rhombohedral KHoS2 (0001) on top of monoclinic Al2O3 (100) | ML-r2SCAN+rVV10 with HSE06 band edges (remark: 4f levels left out) | VBM of the film relative to the substrate 5.2 eV
orthorhombic Y3TaO7 (100) on top of orthorhombic Sr2Ge (001) | ML-r2SCAN+rVV10 with HSE06 band edges | VBM of the film relative to the substrate -4.4 eV
Fm-3m YN(100) on F-43m ZnS(110) | ML-r2SCAN+rVV10 with HSE06 band edges | VBM of the film relative to the substrate 0.8 eV
tetragonal GeO2 (100) on top of tetragonal Zr3GeO8 (001) | ML-r2SCAN+rVV10 with HSE06 band edges | VBM of the film relative to the substrate 0.2 eV
P41212 MgAs4(100) on Fm-3m BaTe(100) | ML-r2SCAN+rVV10 with HSE06 band edges | VBM of the film relative to the substrate 0.5 eV
tetragonal PbF4 (001) on top of orthorhombic FeSe2 (001) | ML-r2SCAN+rVV10 with HSE06 band edges | VBM of the film relative to the substrate -3.0 eV
orthorhombic GeSe (001) on top of cubic PbSe (100) | ML-r2SCAN+rVV10 with HSE06 band edges | VBM of the film relative to the substrate -0.2 eV
rhombohedral Sb2Te3 (0001) on top of cubic Si (110) | ML-r2SCAN+rVV10 with HSE06 band edges | VBM of the film relative to the substrate 0.4 eV
P21/c Ba2Bi2O5(100) on P4mm BaTiO3(110) | ML-r2SCAN+rVV10 with HSE06 band edges | VBM of the film relative to the substrate 1.0 eV
P21/c XeF3(10-1) on F-43m ZnSe(110) | ML-r2SCAN+rVV10 with HSE06 band edges | VBM of the film relative to the substrate -2.1 eV
Pnma SrSnO3(001) on C2/c BiVO4(010) | ML-r2SCAN+rVV10 with HSE06 band edges | VBM of the film relative to the substrate -0.8 eV
orthorhombic MgB7 (011) on top of SiC (111)B (F-43m) | ML-r2SCAN+rVV10 with HSE06 band edges | VBM of the film relative to the substrate 0.9 eV